Surrogate-model predictions

Compound; Space group; System; Method; Remark; Result
bulk 2H-WS2; -; Al_W-Ge_W pair; estimated HSE06; shallow levels aren't counted; energy of the -1/-2 transition above the valence band top 0.49 eV
4H-SiC; -; nearest-neighbor pair of a Zn atom occupying a Si site and C substituting for Si; ML-estimated HSE06; shallow levels aren't counted; transition level above valence band (-1/-2) 1.3 eV
bulk hexagonal BN; -; La in place of one B atom paired with Lu on the B site; surrogate HSE06; shallow levels aren't counted; transition level above valence band (+1/0) 1.74 eV
ferroelectric orthorhombic HfO2; -; substitutional tantalum on the hafnium sublattice beside phosphorus on the hafnium site; ML-estimated HSE06; shallow levels aren't counted; transition level above valence band (-2/-3) 5.11 eV
alpha-Al2O3; R-3c; Ni atom occupying an Al site next to Si at an Al site; ML-predicted HSE06; shallow levels aren't counted; (+2/+1) level measured from the valence band maximum 0.65 eV
diamond (C); -; P at a site normally held by C immediately neighbouring interstitial K; ML-HSE06; shallow levels aren't counted; +2/+1 level, VBM-referenced 3.34 eV
monoclinic ZrO2; P21/c; nearest-neighbour configuration of Ba at a site normally held by Zr and Si occupying one Zr site; surrogate HSE06; shallow levels aren't counted; transition level above valence band (0/-2) 1.89 eV
bixbyite In2O3; -; nearest-neighbor pair of an O interstitial and Be on the In site; ML-HSE06; shallow levels aren't counted; +1/0 charge-state transition energy above the VBM 1.37 eV
rock-salt MgO; -; P substituting for O paired with a N atom at an interstitial site; estimated HSE06; shallow levels aren't counted; thermodynamic +2/+1 level above the valence band 2.13 eV
SiGe, ordered as zinc blende (the real alloy is random); -; nearest-neighbour pair of an empty Si lattice site and Cu at an interstitial site; ML-predicted HSE06; shallow levels aren't counted; transition level above valence band (0/-1) 0.45 eV
alpha-quartz silicon(IV) oxide; -; P replacing Si next to vanadium at an interstitial site; ML-predicted DFT-HSE06; shallow levels aren't counted; transition level above valence band (+3/+2) 2.35 eV
diamond cubic Si; Fd-3m; empty Si lattice site and W at a site normally held by Si on neighbouring sites; ML-predicted HSE06; shallow levels aren't counted; 0/-1 level, VBM-referenced 0.94 eV
HfZrO4; Pc; La on Zr's site next to Te on O's site, an ordered alloy; estimated HSE06; shallow levels aren't counted; transition level for +1/-1 relative to the VBM 2.23 eV
rutile SnO2; P42/mnm; substitutional sulfur on the oxygen sublattice next to a manganese atom at an interstitial site; ML-HSE06; shallow levels aren't counted; transition level above valence band (+5/+3) 0.64 eV
2H-MoS2; P63/mmc; first-neighbour pair formed by the Cl-on-S substitution and Te at a site normally held by S; ML-predicted HSE06; shallow levels aren't counted; ε(+1/0) above the valence band maximum 0.93 eV
A-type La2O3; -; Nb_La-Zr_La complex; ML-predicted HSE06; shallow levels aren't counted; ε(+2/+1) referenced to the valence band edge 3.77 eV
InGaZnO4; P2/m; V_Zn defect next to a single P atom replacing O, an ordered alloy; ML-estimated HSE06; shallow levels aren't counted; energy of the +3/+1 transition above the valence band top 1.82 eV
zircon-type HfSiO4; -; B at a site normally held by Si in the first coordination shell of C at a site normally held by O; ML-predicted HSE06; shallow levels aren't counted; transition level above valence band (+3/+1) 3.21 eV
wurtzite ZnO; -; complex of substitutional Fe on the Zn sublattice and Na on the Zn site; ML-estimated HSE06; shallow levels aren't counted; transition level above valence band (0/-1) 2.35 eV
fluorite CaF2; -; Mo on Ca's site next to Si on Ca's site; ML-estimated HSE06; shallow levels aren't counted; thermodynamic -2/-3 level above the valence band 8.92 eV
bixbyite Sc2O3; -; nearest-neighbor pair of a C_i interstitial and K at a Sc site; ML-HSE06; shallow levels aren't counted; (0/-1) level measured from the valence band maximum 3.41 eV
rutile TiO2; -; first-neighbour pair formed by S substituting for O and one Al atom in place of a host Ti atom; ML-estimated HSE06; shallow levels aren't counted; E(+3/+1) − E_VBM 1.48 eV
cubic InP; F-43m; Ba occupying one In site as a nearest neighbour of the Mg_In substitutional defect; surrogate HSE06; shallow levels aren't counted; energy of the -1/-2 transition above the valence band top 0.7 eV
wurtzite AlN; P63mc; C substituting for N next to Ga replacing a N atom; ML-estimated HSE06; shallow levels aren't counted; transition level for 0/-1 relative to the VBM 3.07 eV